Learned estimates of DFT results for real and hypothetical materials

When the (0001) facet of rhombohedral Ge$_3$Te$_4$ [R-3m] is calculated with ML-RPBE, the RPBE adsorption energy of CO is 0.05 eV.
When non-crystalline zinc zirconium oxide (Zn$_{0.76}$Zr$_{0.24}$O$_{1.24}$) is calculated with ML-r²SCAN (remark: a learned potential made the glass), the ε(0) is 16.2.
When orthorhombic CsRbIn$_2$Sb$_8$ [Pmn2$_1$] is calculated with ML-r²SCAN+rVV10, the directionally averaged lattice thermal conductivity κ$_l$ at room temperature for a monoisotopic composition (Peierls–Boltzmann equation, r2SCAN) is 0.86 W/mK.
When bilayer V$_2$NS$_2$ in the 1T phase is calculated with ML-r²SCAN+rVV10 (remark: this method failed a lab check), the work of separation is 0.377 J/m2.
When the (001) surface of Li18Rh4Be3H15 [I4mm] is calculated with ML-GGA-PBEsol, the surface energy is 0.57 J/m2.
When orthorhombic ScCuAl [Cmmm] is calculated with ML-r²SCAN, the bulk modulus B$_0$ is 102 GPa.
When the point defect Mg$_{\mathrm{Al}}$ in B1 AlN is calculated with ML-r²SCAN with HSE06 band edges (remark: further charges may be stable), the E(−1/0) - E$_{VBM}$ is 0.23 eV.
We ran ML-r²SCAN on the a-SiO$_2$/a-HfO$_2$ interface with Ca–Nd oxide interlayer (cation ratio 50:50) (remark: a learned potential made the glass; this method failed a lab check; the HfO2 is largely crystalline) and found that its ΔV$_{th}$ is -0.762 V.
We ran ML-r²SCAN+rVV10 with HSE06 band edges on the point defect Br$_{\mathrm{O}}$ in monoclinic Pb$_4$Sn$_2$TaAsO$_{13}$ [C2] (in the growth that favours it most) (remark: further charges may be stable) and found that its formation energy (E$_F$ = E$_g$/2) is 2.19 eV.
When orthorhombic ScRuNOF$_6$ [Imm2] is calculated with ML-r²SCAN, the shear modulus of elasticity is 19.4 GPa.
We ran ML-r²SCAN+rVV10 with HSE06 band edges on the cubic CaS(100)/tetragonal Y$_2$Ge$_2$O$_7$(100) interface and found that its valence-band edge of the film above that of the substrate is 3.00 eV.
We ran ML-r²SCAN on SrTm2O4 [Cmcm] and found that its directionally averaged lattice thermal conductivity κ$_l$ at room temperature for a monoisotopic composition (Peierls–Boltzmann equation, r2SCAN) is 9.0 W/mK.
We ran an ML model of a learned potential on non-crystalline Te-Sb-Ge-As-Se (30 at.% Sb, 17 at.% Ge, 10 at.% As and 8 at.% Se, balance Te) and found that its mass density ρ$_m$ is 5.63 g/cm^3.
We ran an ML model of the study of adsorption in HSE06 (starting from r²SCAN's structures) on the (24-1) surface of Y3Th2W3C10 [C2] and found that its E$_{ads}$(O) from HSE06 is -2.23 eV.
We ran ML-r²SCAN on TaS [P-6m2] and found that its estimated band gap is 0.00 eV.
When non-crystalline Te-Ge-Sb (25 at.% Ge and 19 at.% Sb, balance Te) is calculated with ML-HSE (remark: a learned potential made the glass), the estimated band gap excluding tail states is 1.21 eV.